Properties predicted by machine learning for known or invented materials (not first-principles results).

Cu3Ge2Sb2O12 (space group C2/m), (010) surface by ML-r2SCAN+U => ionization energy 7.01 eV
Cs3NdP2O8 (space group P21/m), at 300 K by ML-r2SCAN meta-GGA => isotopically pure lattice thermal conductivity 0.90 W/(m K)